Machine-learning estimates, not calculations

Task: estimate the ML-predicted HSE06 result for Nb on Zn's site next to interstitial H in zinc-blende ZnS.
Answer: defect-pair binding energy for Nb_Zn(0) + H_i(-1) → Nb_Zn–H_i(-1) 0.59 eV

Q: What does ML-estimated HSE06 give for Ca on the Sn sublattice immediately neighbouring Cd on the Sn sublattice in rutile SnO2 (remark: shallow levels aren't counted)?
A: The +1/0 charge-state transition energy above the VBM is 0.29 eV.

Task: estimate the ML-estimated HSE06 result for Cu replacing an Y atom beside a Cu_Y substitution in cubic Y2O3 (space group Ia-3).
Answer: binding energy of the -1 complex 1.32 eV

Task: estimate the ML-estimated HSE06 result for substitutional Ca on the Zn site paired with a vacancy on the O sublattice at nearest-neighbour distance in wurtzite ZnO (space group P63mc).
Answer: Fermi-level-dependent binding energy at the conduction band's bottom -0.1 eV

Q: What does ML-estimated HSE06 give for the Se_O substitutional defect with one Ag atom in place of a host Zr atom as its nearest neighbour in monoclinic ZrO2 (remark: shallow levels aren't counted)?
A: The +1/-1 level, VBM-referenced is 1.82 eV.

Task: estimate the surrogate r2SCAN result for tungsten migration by the vacancy mechanism in Ga2O3 (space group C2/m) (β-phase, on Ga's site, paired with a vacancy of Ga, charge 0).
Answer: migration energy 2.98 eV

Task: estimate the estimated HSE06 result for a nearest-neighbor pair of the In vacancy and Ca at an In site in bixbyite In2O3 (space group Ia-3).
Answer: binding energy with the Fermi level at the conduction band's bottom -0.97 eV

Task: estimate the ML-predicted r2SCAN result for the +2 state of Te_O + V_O complex in La2O3 (hexagonal).
Answer: diffusion barrier 1.52 eV